Task: estimate the ML-r2SCAN meta-GGA result for Cs₂NaPbF₆ [Fm3̄m].
Answer: ε(0) 9

Task: estimate the ML-r²SCAN+U and HSE06 result for Li₆Fe₂O₇ [P1̄].
Answer: ε(0) 16

Task: estimate the ML-r2SCAN meta-GGA result for Sr2CaUO6 [P21/c].
Answer: ε(0) 14

Task: estimate the ML-r²SCANh result for gadolinium orthogallate [P6₃cm].
Answer: ε(0) 13

Task: estimate the ML-r²SCAN+U and HSE06 result for Ni(CuO)2(PO4)2·4H2O [I4/m].
Answer: ε(0) 6.0

Task: estimate the ML-r2SCAN meta-GGA result for AcB₂O₄Br [P1̄].
Answer: ε(0) 10

Q: What does ML-r²SCAN and r²SCAN+rVV10 give for NaInTeS [Cc]?
A: The ε(0) is 9.

Task: estimate the ML-r²SCAN+U and HSE06 result for GaVO₃ [P6₃/mmc].
Answer: ε(0) 21